Neural-network predictions for possibly hypothetical materials (not simulated directly).

According to ML-r2SCAN+rVV10, Rb3Ce2YS6 [C2/m, No. 12] has a splitting between the top valence band and the next same-spin band of 0.365 eV.
At the ML-r2SCAN+rVV10 level, MnSbSe2At [P21/m, No. 11] shows a splitting between the top valence band and the next same-spin band of 0.077 eV.
According to ML-r2SCAN+rVV10, C8H10FeN12 [P-43m] has a splitting between the top valence band and the next same-spin band of 0.005 eV.
According to ML-r²SCAN, TlPuPS4 [P21/m, No. 11] has a splitting between the top valence band and the next same-spin band of 0.027 eV.
According to ML-r2SCAN+U, CuGa3(AsO4)4 [Pm, No. 6] has a splitting between the top valence band and the next same-spin band of 0.079 eV.
According to ML-r2SCAN+U, HgAgCoCl6 [P1] has a splitting between the top valence band and the next same-spin band of 0.035 eV.
At the ML-r2SCAN+rVV10 level, InNpBr5 [C2/c] shows a splitting between the top valence band and the next same-spin band of 0.094 eV.
At the ML-r²SCAN level, NiHfF6 [Fm-3m] shows a splitting between the top valence band and the next same-spin band of 0.000 eV.
At the ML-r2SCAN+U+rVV10 level, Fe2Br3F [C2/m, No. 12] shows a splitting between the top valence band and the next same-spin band of 0.038 eV.
At the ML-r2SCAN+U level, Cu2NiO3 [Pmmn] shows a splitting between the top valence band and the next same-spin band of 0.009 eV.
At the ML-r2SCAN+U level, Li4Sc2Mn2Fe3O12 [P21/m, No. 11] shows a splitting between the top valence band and the next same-spin band of 0.137 eV.
According to ML-r2SCAN+U, Te2FeWO6 [P1, No. 1] has a splitting between the top valence band and the next same-spin band of 0.811 eV.
According to ML-r2SCAN+U+rVV10, Ni2PtBr8 [C2/m, No. 12] has a splitting between the top valence band and the next same-spin band of 0.020 eV.
According to ML-r2SCAN+rVV10, Ca2BiFeS5 [Pnma, No. 62] has a splitting between the top valence band and the next same-spin band of 0.001 eV.
According to ML-r2SCAN+rVV10, Cu2F3Cl [C2/m, No. 12] has a splitting between the top valence band and the next same-spin band of 0.012 eV.
At the ML-r2SCAN+rVV10 level, CuSe6F2 [P-1, No. 2] shows a splitting between the top valence band and the next same-spin band of 0.187 eV.